(100) tetragonal Hf$_{9}$NiCN$_{9}$ surface (I4/mmm) by ML-RPBE -> ΔE_N (RPBE) -0.22 eV